Surrogate-model predictions

{"compound": "monoclinic HfO2", "space_group": "#14", "system": "complex of a Na interstitial and a Cu interstitial", "method": "surrogate DFT-HSE06", "remark": "shallow levels aren't counted", "transition level ε(0/−) measured from the VBM [eV]": 5.66}